{"formula": "ordered Ba1.5Sr9Ca2.5La5", "sg": "P-31m", "xc": "ML-r2SCAN", "bulk modulus [GPa]": 14.4}
{"formula": "Au2IrPt5", "sg": "I4/mmm", "xc": "ML-r2SCAN", "bulk modulus [GPa]": 235}